{"formula": "Ca2ZnPN", "sg": "P21/m", "xc": "ML-r²SCAN", "remark": "without LO-TO splitting", "top zone-centre optical mode [cm-1]": 612}
{"formula": "orthorhombic AlZr3O", "sg": "Cmcm", "xc": "ML-r²SCAN", "remark": "without LO-TO splitting", "top zone-centre optical mode [cm-1]": 469}
{"formula": "cubic AuMo2TaN6", "sg": "Pa-3", "xc": "ML-r²SCAN", "remark": "without LO-TO splitting", "top zone-centre optical mode [cm-1]": 904}
{"formula": "monoclinic AlMgLiSe3", "sg": "Cc", "xc": "ML-r2SCAN+rVV10", "remark": "without LO-TO splitting", "top zone-centre optical mode [cm-1]": 414}
{"formula": "rhombohedral PbCdB2O6", "sg": "R-3", "xc": "ML-r2SCAN+U", "remark": "without LO-TO splitting", "top zone-centre optical mode [cm-1]": 1214}
{"formula": "tetragonal BaMnB2Ru", "sg": "I4/mmm", "xc": "ML-r²SCAN", "remark": "without LO-TO splitting", "top zone-centre optical mode [cm-1]": 622}
{"formula": "MgZnV(PO4)2F2", "sg": "P-1", "xc": "ML-r2SCAN+U", "remark": "without LO-TO splitting", "top zone-centre optical mode [cm-1]": 1137}
{"formula": "triclinic ReCaBaN3", "sg": "P-1", "xc": "ML-r²SCAN", "remark": "without LO-TO splitting", "top zone-centre optical mode [cm-1]": 931}